| Formula | Space group | Method | Result |
|---|---|---|---|
| tetragonal MgFe4Ga4Al4 | I4/mmm | ML-DFT (r2SCAN) | net spin moment 0.001 Bohr magnetons per atom |
| monoclinic Sr2PtAu2 | C2/m | ML-DFT (r2SCAN) | largest principal plasma frequency 3.70 eV |
| tetragonal Mg3Cu2 | P4/mbm | ML-DFT (r2SCAN) | atomization energy per atom 2.62 eV per atom |
| hexagonal Mg6In2MoRuW | P-62m | ML-DFT (r2SCAN) | ε2 at 2 eV excluding the intraband (Drude) term 19.3 |
| trigonal FeGa(BO3)2 | P312 | ML-r²SCAN+U | E(lowest non-FM order) − E(FM) -7 meV per magnetic atom |
| trigonal ScHfCu2Ge2 | P3m1 | ML-DFT (r2SCAN) | N(EF) 0.383 per eV per atom |
| monoclinic In2Zr2TiS6 | C2/m | ML-DFT (r2SCAN) | ε2 at 2 eV excluding the intraband (Drude) term 4.85 |
| AuSi3 | P-3m1 | ML-r²SCAN+rVV10 | elastic modulus 117 GPa |
| tetragonal Ba2Sb7Ge | P-4m2 | ML-DFT (r2SCAN) | dip position in the reflection spectrum 534 nm |
| tetragonal Ca2AlPt3Zn4 | P-4m2 | ML-DFT (r2SCAN) | elastic modulus 72 GPa |
| monoclinic Cs2Hf5O11 | C2/m | ML-DFT (r2SCAN) | elastic modulus 84 GPa |
| hexagonal Nb6Ga3Sb10Se15 | P6mm | ML-r²SCAN+rVV10 | dip position in the reflection spectrum 505 nm |